Ga4 Pt2 Te1 (ML-estimated θ_D: 268 K)